Estimated by a model fitted to DFT

compound; functional; remark; result
film of VP (10-10) on ZrRu (110); surrogate r2SCAN+rVV10; -; work per unit area to separate the interface into two free surfaces 3.6 J/m²
Pnnm Pd2B(101) on Pnma K2SO4(100); surrogate r2SCAN+rVV10; this method failed a lab check: work of separation; work per unit area to separate the interface into two free surfaces 0.44 J/m²
film of Nb2AlC (10-10) on bcc W (110); surrogate r2SCAN+rVV10; -; work per unit area to separate the interface into two free surfaces 3.24 J/m²
Ir (001) on top of CaWO4 (112); surrogate r2SCAN+rVV10; this method failed a lab check: a work of adhesion's change between two substrates; reversible work per unit area to separate the interface into two free surfaces 0.99 J/m²
film of Pd2B (010) on YOF (0001); surrogate r2SCAN+rVV10; this method failed a lab check: work of separation; work per unit area to separate the interface into two free surfaces 0.52 J/m²
film of AgAlTe2 (101) on InSb (110); surrogate r2SCAN+rVV10; -; work per unit area to separate the interface into two free surfaces 0.53 J/m²
film of MgS (100) on CaCd2As2 (0001); surrogate r2SCAN+rVV10; -; work per unit area to separate the interface into two free surfaces 0.58 J/m²
R-3m Y2C(0001) on P63/mmc Ta2GaC(0001); surrogate r2SCAN+rVV10; -; work per unit area to separate the interface into two free surfaces 3.22 J/m²
Pm-3m HfIr3(110) on Pa-3 CuS2(100); surrogate r2SCAN+rVV10; -; work per unit area to separate the interface into two free surfaces 3.2 J/m²
Pmc21 InGaN2(100) [wurtzite (11-20)] on F-43m GaP(110); surrogate r2SCAN+rVV10; -; work per unit area to separate the interface into two free surfaces 1.36 J/m²
Os (0001) on top of Al-terminated LiAlO2 (101); surrogate r2SCAN+rVV10; this method failed a lab check: a work of adhesion's change between two substrates; reversible work per unit area to separate the interface into two free surfaces 1.72 J/m²
film of Rh (111) on AlGaN2 (110) [wurtzite (10-10)]; surrogate r2SCAN+rVV10; this method failed a lab check: work of separation; work per unit area to separate the interface into two free surfaces 2.67 J/m²
I-4 Ni3P(110) on P4/nmm LaOCl(001); surrogate r2SCAN+rVV10; this method failed a lab check: work of separation; work per unit area to separate the interface into two free surfaces 0.49 J/m²
film of LaCuOSe (101) on SrCaSi (101); surrogate r2SCAN+rVV10; -; work per unit area to separate the interface into two free surfaces 1.09 J/m²
film of YB12 (111) on TbHg (111); surrogate r2SCAN+rVV10; -; work per unit area to separate the interface into two free surfaces 3.89 J/m²
film of Ti6O (0001) on WC (11-20); surrogate r2SCAN+rVV10; -; work per unit area to separate the interface into two free surfaces 6.38 J/m²
film of Hf5Te4 (100) on Sr3P4 (010); surrogate r2SCAN+rVV10; this method failed a lab check: work of separation; work per unit area to separate the interface into two free surfaces 0.68 J/m²
Fm-3m Co(100) on P63/mmc PdTe(0001); surrogate r2SCAN+rVV10; -; work per unit area to separate the interface into two free surfaces 2.65 J/m²
Pm-3m LaCd(110) on Fm-3m Cu(111); surrogate r2SCAN+rVV10; -; work per unit area to separate the interface into two free surfaces 2.48 J/m²
film of IrO2 (100) on InF3 (0001); surrogate r2SCAN+rVV10; this method failed a lab check: work of separation; work per unit area to separate the interface into two free surfaces 0.77 J/m²
film of MnAs (10-10) on SrMnO3 (100); surrogate r2SCAN+rVV10; this method failed a lab check: work of separation; work per unit area to separate the interface into two free surfaces 1.5 J/m²
film of ThRh3 (110) on Ti2GaN (0001); surrogate r2SCAN+rVV10; -; work per unit area to separate the interface into two free surfaces 5.27 J/m²
Pm-3m Pd3Sn(111) on P6422 TaSi2(0001); surrogate r2SCAN+rVV10; -; work per unit area to separate the interface into two free surfaces 3.48 J/m²
Ibam Ba2ZnSb2(011) on P-3m1 Ge2As2Te5(0001); surrogate r2SCAN+rVV10; -; work per unit area to separate the interface into two free surfaces 0.54 J/m²
P-6m2 LiPd(10-11) on C2/c Ta2O5(100); surrogate r2SCAN+rVV10; this method failed a lab check: work of separation; work per unit area to separate the interface into two free surfaces 1.66 J/m²
P63mc GaN(10-10) on R3m InSe(0001); surrogate r2SCAN+rVV10; -; work per unit area to separate the interface into two free surfaces 0.36 J/m²
film of TiCoSb (110) on Sr2PdO3 (001); surrogate r2SCAN+rVV10; -; work per unit area to separate the interface into two free surfaces 1.25 J/m²
Ta (110) on top of Ca-terminated CaZrO3 (010); surrogate r2SCAN+rVV10; this method failed a lab check: a work of adhesion's change between two substrates; reversible work per unit area to separate the interface into two free surfaces 1.68 J/m²
Pnma ThSe2(100) on P42/mnm TiO2(100); surrogate r2SCAN+rVV10; -; work per unit area to separate the interface into two free surfaces 0.42 J/m²
TiN(001) on Y-ended YB2(0001) (aluminium diboride structure); surrogate r2SCAN+rVV10; this method has passed no lab check, and failed one on pairs that react; reversible work per unit area to separate the interface into two free surfaces 1.74 J/m²
Pm-3m ZrRu(110) on P4/mcc TaTe4(100); surrogate r2SCAN+rVV10; -; work per unit area to separate the interface into two free surfaces 1.74 J/m²
film of Ti3AlN (111) on V (100); surrogate r2SCAN+rVV10; -; work per unit area to separate the interface into two free surfaces 4.2 J/m²